Crystal & Functional & Remark & Conduction band step from the semiconductor to the insulator [eV] \\
\hline
Ta₀.₉Dy₀.₁O₁.₇₅N₀.₄₄/4H-SiC & ML-r2SCAN with hybrid band edges & a learned potential made the glass; this method failed a lab check; 4f levels left out & -0.11 \\
La₀.₉Be₀.₁O₁.₄₅/GaN & ML-r2SCAN with hybrid band edges & a learned potential made the glass; this method failed a lab check & 1.75 \\
Ga₀.₇Y₀.₃O₁.₅/3C-SiC & ML-r2SCAN with hybrid band edges & a learned potential made the glass; this method failed a lab check & 0.91 \\
Si₀.₆Nb₀.₄O₂.₂/monolayer WS₂ & ML-r2SCAN with hybrid band edges & a learned potential made the glass; this method failed a lab check & 0.60 \\
amorphous Tb0.8Si0.2O1.6 on 4H-SiC & ML-r2SCAN with hybrid band edges & a learned potential made the glass; this method failed a lab check; 4f levels left out & 0.65 \\
Ti₀.₆Zr₀.₄O₂/Ga₂AsSb & ML-r2SCAN with hybrid band edges & a learned potential made the glass; this method failed a lab check & 1.27 \\
Ga₀.₆Ti₀.₄O₁.₄₆N₀.₁₆/GaAs & ML-r2SCAN with hybrid band edges, after melting in r2SCAN & this method failed a lab check & 0.85 \\
Sc₂O₃/monolayer MoSe₂ & ML-r2SCAN with hybrid band edges & a learned potential made the glass; this method failed a lab check & 2.36 \\
Al₀.₆Ti₀.₄O₁.₂₄N₀.₃₁/SiGe₃ & ML-r2SCAN with hybrid band edges & a learned potential made the glass; this method failed a lab check & 1.08 \\
Y₀.₆Ga₀.₄O₁.₅/GaN & ML-r2SCAN with hybrid band edges & a learned potential made the glass; this method failed a lab check & 1.08 \\
Sc₀.₇Hf₀.₃O₁.₆₅/GaN & ML-r2SCAN with hybrid band edges & a learned potential made the glass; this method failed a lab check & 1.76 \\
La₀.₉Lu₀.₁O₁.₀₉N₀.₂₇/4H-SiC & ML-r2SCAN with hybrid band edges & a learned potential made the glass; this method failed a lab check & -0.25 \\
Si₀.₈Ba₀.₂O₁.₈/InAs & ML-r2SCAN with hybrid band edges & a learned potential made the glass; this method failed a lab check & 4.35 \\
AlYO₃/GaN & ML-r2SCAN with hybrid band edges & a learned potential made the glass; this method failed a lab check & 1.90 \\
Zr₀.₈Si₀.₂Se₂/4H-SiC & ML-r2SCAN with hybrid band edges & a learned potential made the glass; this method failed a lab check & 0.36 \\
amorphous Pr0.7Al0.3O1.5 on monolayer WSe2 & ML-r2SCAN with hybrid band edges & a learned potential made the glass; this method failed a lab check; 4f levels left out & 2.81 \\
Ti₀.₉Sc₀.₁O₁.₉₅/GaN & ML-r2SCAN with hybrid band edges & a learned potential made the glass; this method failed a lab check & 0.66 \\
Zr₀.₇Si₀.₃O₂/InAlAs₂ & ML-r2SCAN with hybrid band edges & a learned potential made the glass; this method failed a lab check & 1.72 \\
Y₀.₆La₀.₄O₁.₅/monolayer MoTe₂ & ML-r2SCAN with hybrid band edges & a learned potential made the glass; this method failed a lab check & 3.04 \\
Ba₀.₇Si₀.₃O₁.₃/GaN & ML-r2SCAN with hybrid band edges & a learned potential made the glass; this method failed a lab check & 1.71 \\
HfTiO₄/InP & ML-r2SCAN with hybrid band edges & a learned potential made the glass; this method failed a lab check & 1.69 \\
Ga₀.₈Mg₀.₂O₁.₀₂N₀.₂₅/monolayer WSe₂ & ML-r2SCAN with hybrid band edges & a learned potential made the glass; this method failed a lab check & -0.01 \\
Tb₀.₇Hf₀.₃ON₀.₄₃/GaN & ML-r2SCAN with hybrid band edges & a learned potential made the glass; this method failed a lab check; 4f levels left out & 1.07 \\
GaYO₃/Ga₂AsP & ML-r2SCAN with hybrid band edges & a learned potential made the glass; this method failed a lab check & 0.65 \\
Ti₀.₉Sc₀.₁O₁.₉₅/monolayer WS₂ & ML-r2SCAN with hybrid band edges & a learned potential made the glass; this method failed a lab check & 0.11 \\
BO₀.₉₁N₀.₃₉/Si₃Ge & ML-r2SCAN with hybrid band edges & a learned potential made the glass; this method failed a lab check & 3.69 \\
La₂O₃/monolayer WSe₂ & ML-r2SCAN with hybrid band edges & a learned potential made the glass; this method failed a lab check & 3.08 \\
amorphous Ge0.6Ga0.4O1.8 on monolayer MoTe2 & ML-r2SCAN with hybrid band edges & a learned potential made the glass; this method failed a lab check & -0.29 \\
amorphous Hf0.7Sm0.3O1.85 on 4H-SiC & ML-r2SCAN with hybrid band edges & a learned potential made the glass; this method failed a lab check; 4f levels left out & 0.61 \\
Zr₀.₈Dy₀.₂O₁.₉/Si & ML-r2SCAN with hybrid band edges & a learned potential made the glass; this method failed a lab check; 4f levels left out & 1.25 \\
Al₀.₅Ti₀.₅O₁.₅N₀.₁₇/Si & ML-r2SCAN with hybrid band edges & a learned potential made the glass; this method failed a lab check & 0.31 \\
Hf₀.₉Si₀.₁O₂/4H-SiC & ML-r2SCAN with hybrid band edges & a learned potential made the glass; this method failed a lab check & 1.08 \\